{"compound": "RePbO₄Cl", "space_group": "Pmn2₁, orthorhombic", "method": "ML-DFT (r2SCAN)", "electronic permittivity": 3.94}